ML-r2SCAN with HSE06's shift predicts that a-Sr0.53Nb0.43Ca0.04O1.65 (remark: a learned potential made the glass; this method failed a lab check) has a predicted optical band gap E_g from the Tauc plot of 4.83 eV.
ML-r2SCAN with HSE06's shift gives a-Se0.48As0.28Sb0.24 (remark: a learned potential made the glass; this method failed a lab check) a predicted optical band gap E_g from the Tauc plot of 1.21 eV.
ML-r2SCAN with HSE06's shift gives amorphous Hf83Co13B4 oxide (remark: a learned potential made the glass; this method failed a lab check) a predicted optical band gap E_g from the Tauc plot of 4.55 eV.
ML-r2SCAN with HSE06's shift gives a-Hf0.41La0.27Sr0.2Si0.12O1.67 (remark: a learned potential made the glass; this method failed a lab check) a predicted optical band gap E_g from the Tauc plot of 5.56 eV.
ML-r2SCAN with HSE06's shift predicts that amorphous As19Ge44Se37 (remark: a learned potential made the glass; this method failed a lab check) has a predicted optical band gap E_g from the Tauc plot of 0.75 eV.
ML-r2SCAN with HSE06's shift predicts that a-Ta0.92B0.08Ox (remark: a learned potential made the glass; this method failed a lab check) has a predicted optical band gap E_g from the Tauc plot of 4.69 eV.
ML-r2SCAN with HSE06's shift predicts that Ge0.37In0.32Ga0.31 metallic glass (remark: a learned potential made the glass; this method failed a lab check) has a predicted optical band gap E_g from the Tauc plot of 0.45 eV.
ML-r2SCAN with HSE06's shift gives a-Si0.62Y0.28B0.1O1.81 (remark: a learned potential made the glass; this method failed a lab check) a predicted optical band gap E_g from the Tauc plot of 6.60 eV.
ML-r2SCAN with HSE06's shift gives a-Se0.8S0.15Ga0.05 (remark: a learned potential made the glass; this method failed a lab check) a predicted optical band gap E_g from the Tauc plot of 1.45 eV.
ML-r2SCAN with HSE06's shift predicts that a-Ge0.64Sb0.17Se0.12Te0.07 (remark: a learned potential made the glass; this method failed a lab check) has a predicted optical band gap E_g from the Tauc plot of 0.31 eV.
ML-r2SCAN with HSE06's shift predicts that amorphous silicon lutetium oxynitride (Si0.8Lu0.2O1.502N0.265) (remark: a learned potential made the glass; this method failed a lab check) has a predicted optical band gap E_g from the Tauc plot of 5.62 eV.
ML-r2SCAN with HSE06's shift gives a-Ge0.44Te0.32Sb0.12Ta0.12 (remark: a learned potential made the glass; this method failed a lab check) a predicted optical band gap E_g from the Tauc plot of 0.62 eV.
ML-r2SCAN with HSE06's shift gives amorphous S21Sn10Ge6La63 (remark: a learned potential made the glass; this method failed a lab check) a predicted optical band gap E_g from the Tauc plot of 2.21 eV.
ML-r2SCAN with HSE06's shift predicts that a-Si0.59Al0.34Mg0.07O1.76 (remark: a learned potential made the glass; this method failed a lab check) has a predicted optical band gap E_g from the Tauc plot of 6.41 eV.
ML-r2SCAN with HSE06's shift gives a-Si0.69P0.26Zr0.05O2.13 (remark: a learned potential made the glass; this method failed a lab check) a predicted optical band gap E_g from the Tauc plot of 6.33 eV.
ML-r2SCAN with HSE06's shift predicts that amorphous silicon tantalum oxynitride (Si0.59Ta0.41O1.293N0.608) (remark: a learned potential made the glass; this method failed a lab check) has a predicted optical band gap E_g from the Tauc plot of 3.72 eV.